Calculated results with some random noise added

Q: What does approximate HSE give for Al on Zr's site next to W on Hf's site in HfZrO4 in Pc (an ordered alloy)?
A: The Eb for Al_Zr (q = -1) + W_Hf (q = +2) ⇌ (Al_Zr–W_Hf) (q = +1) (energy cost of separating the pair) is 0.75 eV.

Q: What does approximate HSE give for the beryllium-zirconium pair (Be_Al–Zr_Al) in wurtzite AlN?
A: The Eb for Be_Al (q = -1) + Zr_Al (q = +1) ⇌ (Be_Al–Zr_Al) (q = 0) (energy cost of separating the pair) is 0.71 eV.

Q: What does approximate HSE give for the platinum-zinc pair (Pt_Si–Zn_Si) in diamond cubic Si in #227?
A: The Eb for neutral pair from neutral constituents (energy cost of separating the pair) is 1.73 eV.

Task: estimate the approximate HSE result for the boron-titanium pair (B_Si–Ti_Hf) in zircon-type HfSiO4.
Answer: Eb for neutral pair from neutral constituents (energy cost of separating the pair) -0.09 eV

Q: What does approximate HSE give for the fluorine-vacancy pair (F_O–Vac_Si) in alpha-quartz SiO2 in #154?
A: The Eb for F_O (q = +1) + Vac_Si (q = 0) ⇌ (F_O–Vac_Si) (q = +1) (energy cost of separating the pair) is 2.52 eV.

Task: estimate the approximate HSE result for the chlorine-fluorine pair (Cl_O–F_O) in monoclinic ZrO2.
Answer: Eb for Cl_O (q = -1) + F_O (q = 0) + e⁻ ⇌ (Cl_O–F_O) (q = -2) (energy cost of separating the pair) 0.01 eV

Q: What does approximate HSE give for the manganese-silicon pair (Mn_Ga–Si_Ga) in hexagonal GaN?
A: The Eb for Mn_Ga (q = -1) + Si_Ga (q = +1) ⇌ (Mn_Ga–Si_Ga) (q = 0) (energy cost of separating the pair) is 0.67 eV.

Q: What does approximate HSE give for the gallium-oxygen pair (Ga_Si–O_i) in 4H-SiC in #186?
A: The Eb for Ga_Si (q = 0) + O_i (q = +1) ⇌ (Ga_Si–O_i) (q = +1) (energy cost of separating the pair) is 1.33 eV.

Task: estimate the approximate HSE result for the lanthanum-yttrium pair (La_Ca–Y_Ca) in cubic CaF2 in #225 (remark: the host may rearrange around La_Ca–Y_Ca(0)).
Answer: Eb for neutral pair from neutral constituents (energy cost of separating the pair) 0.67 eV

Q: What does approximate HSE give for the scandium-lithium pair (Sc_Hf–Li_i) in monoclinic HfO2 in #14 (remark: some electrons of Sc_Hf–Li_i(-1) may be the host's own; some electrons of Li_i(-1) may be the host's own)?
A: The Eb for n-type limit, EF = Ec (energy cost of separating the pair) is 0.1 eV.

Task: estimate the approximate HSE result for N on As's site next to interstitial H in zinc-blende GaAs in F-43m.
Answer: Eb for N_As (q = 0) + H_i (q = +1) + e⁻ ⇌ (N_As–H_i) (q = 0) (energy cost of separating the pair) 1.2 eV

Task: estimate the approximate HSE result for C on Si's site next to interstitial H in zinc-blende SiGe in F-43m (an ordered alloy) (remark: C_Si–H_i can rearrange into a lower defect; C_Si(0) can rearrange into a lower defect).
Answer: Eb for EF = Ev + Eg/2 (energy cost of separating the pair) 0.87 eV

Task: estimate the approximate HSE result for Ge on C's site next to interstitial C in C in Fd-3m.
Answer: Eb for Ge_C (q = 0) + C_i (q = +1) ⇌ (Ge_C–C_i) (q = +1) (energy cost of separating the pair) 0.91 eV

Task: estimate the approximate HSE result for the zirconium-zirconium pair (Zr_Ga–Zr_Ga) in β-Ga2O3 in #12.
Answer: Eb for Fermi level at the host's own trapped hole's level (energy cost of separating the pair) -0.3 eV

Q: What does approximate HSE give for the boron-vacancy pair (B_Si–Vac_N) in orthorhombic Si2N2O in #36 (remark: B_Si–v_N can rearrange into a lower defect; v_N(0) can rearrange into a lower defect; v_N can rearrange into a lower defect)?
A: The Eb for neutral pair from neutral constituents (energy cost of separating the pair) is 5.12 eV.

Task: estimate the approximate HSE result for the hafnium-vacancy pair (Hf_Al–Vac_Al) in alpha-Al2O3 in #167 (remark: the host may rearrange around v_Al(+1); v_Al can rearrange into a lower defect).
Answer: Eb for Hf_Al (q = +1) + Vac_Al (q = +1) ⇌ (Hf_Al–Vac_Al) (q = +2) (energy cost of separating the pair) 0.35 eV